tetragonal CdIn2HfN4 [I-42m], Mg-on-In substitution; an ML model of the study of a defect (r2SCAN, against HSE06's band edges) (remark: further charges may be stable); E_form (mid-gap Fermi level, growth conditions favoring the defect) 1.40 eV